Cl solute in Al at 700 K by ML-DFT-r2SCAN -> free energy of segregation to grain boundaries -1.4 eV
I in Ni at 600 K by ML-DFT-r2SCAN -> free energy of segregation to grain boundaries -1.3 eV
Ti in Ni at 400 K by ML-DFT-r2SCAN -> free energy of segregation to grain boundaries -0.4 eV
W solute in Pt at 600 K by ML-DFT-r2SCAN -> free energy of segregation to grain boundaries 0.0 eV
N solute in Ni at 500 K by ML-DFT-r2SCAN -> free energy of segregation to grain boundaries -0.9 eV
Tl solute in Ni at 750 K by ML-DFT-r2SCAN -> free energy of segregation to grain boundaries -1.0 eV
Hf solute in Cu at 700 K by ML-DFT-r2SCAN -> free energy of segregation to grain boundaries -0.8 eV
Zn solute in Au at 600 K by ML-DFT-r2SCAN -> free energy of segregation to grain boundaries -0.2 eV
Br solute in Cu at 650 K by ML-DFT-r2SCAN -> free energy of segregation to grain boundaries -1.1 eV
Sn solute in Cu at 450 K by ML-DFT-r2SCAN -> free energy of segregation to grain boundaries -0.6 eV
B in Rh at 550 K by ML-DFT-r2SCAN -> free energy of segregation to grain boundaries -1.2 eV
Zr in Ni at 850 K by ML-DFT-r2SCAN -> free energy of segregation to grain boundaries -1.1 eV
Y in W at 750 K by ML-DFT-r2SCAN -> free energy of segregation to grain boundaries -1.9 eV
B solute in Ir at 550 K by ML-DFT-r2SCAN -> free energy of segregation to grain boundaries -1.7 eV
Zr in Ru at 550 K by ML-DFT-r2SCAN -> free energy of segregation to grain boundaries -0.6 eV
B in Co at 500 K by ML-DFT-r2SCAN -> free energy of segregation to grain boundaries -1.5 eV
Br solute in Al at 400 K by ML-DFT-r2SCAN -> free energy of segregation to grain boundaries -1.7 eV
Bi solute in Cu at 450 K by ML-DFT-r2SCAN -> free energy of segregation to grain boundaries -1.0 eV
P solute in Cu at 700 K by ML-DFT-r2SCAN -> free energy of segregation to grain boundaries -0.8 eV
Ir solute in Al at 400 K by ML-DFT-r2SCAN -> free energy of segregation to grain boundaries -0.6 eV
Se in Cu at 500 K by ML-DFT-r2SCAN -> free energy of segregation to grain boundaries -0.8 eV
P in Cu at 600 K by ML-DFT-r2SCAN -> free energy of segregation to grain boundaries -0.9 eV
I solute in Ru at 400 K by ML-DFT-r2SCAN -> free energy of segregation to grain boundaries -1.5 eV
Sn solute in Ta at 550 K by ML-DFT-r2SCAN -> free energy of segregation to grain boundaries -0.4 eV
Sn solute in Cu at 700 K by ML-DFT-r2SCAN -> free energy of segregation to grain boundaries -0.6 eV
K solute in Pd at 600 K by ML-DFT-r2SCAN -> free energy of segregation to grain boundaries -1.0 eV
W solute in Pt at 650 K by ML-DFT-r2SCAN -> free energy of segregation to grain boundaries 0.0 eV
F solute in Al at 550 K by ML-DFT-r2SCAN -> free energy of segregation to grain boundaries -0.8 eV
Tc solute in Cu at 900 K by ML-DFT-r2SCAN -> free energy of segregation to grain boundaries -0.3 eV
La solute in Ag at 650 K by ML-DFT-r2SCAN -> free energy of segregation to grain boundaries -0.9 eV
Tc solute in Co at 900 K by ML-DFT-r2SCAN -> free energy of segregation to grain boundaries -0.2 eV
Mg in Ag at 500 K by ML-DFT-r2SCAN -> free energy of segregation to grain boundaries -0.1 eV